Machine-learning estimates, not calculations

Compound & Method & Remark & Work of separation (WoS) [J/m²] \\
\hline
iron platinum (101) [P4/mmm]/tantalum carbide (100) [Fm-3m] interface & ML-estimated r2SCAN+rVV10 & - & 2.3 \\
SrSn (111) [Cmcm]/lanthanum zirconate (110) [Fd-3m] interface & ML-estimated r2SCAN+rVV10 & this method failed a lab check: work of separation & 0.8 \\
TmMg (100) [Pm-3m]/YbHg (110) [Pm-3m] interface & ML-estimated r2SCAN+rVV10 & - & 2.2 \\
HgCdO$_2$ (11-1) [C2/m]/magnesium metavanadate (001) [C2/m] interface & ML-estimated r2SCAN+rVV10 & - & 0.9 \\
TiW (100) [Fd-3m] [bcc (100)]/nickel disilicide (110) [Fm-3m] interface & ML-estimated r2SCAN+rVV10 & - & 3.9 \\
FeNi$_3$ (100) [Pm-3m]/Ta$_5$Ge$_3$ (110) [I4/mcm] interface & ML-estimated r2SCAN+rVV10 & - & 5 \\
LaCd (100) [Pm-3m]/dysprosium dihydride (110) [Fm-3m] interface & ML-estimated r2SCAN+rVV10 & - & 1.4 \\
beryllium (0001) [P6$_3$/mmc]/copper(I) chloride (110) [F-43m] interface & ML-estimated r2SCAN+rVV10 & this method failed a lab check: work of separation & 1 \\
I4/mmm Y2BiO2(103) on R-3m RbDyO2(10-14) & ML-estimated r2SCAN+rVV10 & this method failed a lab check: work of separation & 0.9 \\
ruthenium diboride (100) [Pmmn]/TiRe (100) [Pm-3m] interface & ML-estimated r2SCAN+rVV10 & - & 5 \\
trivanadium silicide (100) [Pm-3n]/lithium (100) [Im-3m] interface & ML-estimated r2SCAN+rVV10 & - & 2 \\
Ti$_4$O$_5$ (100) [I4/m]/indium (001) [I4/mmm] interface & ML-estimated r2SCAN+rVV10 & - & 1.5 \\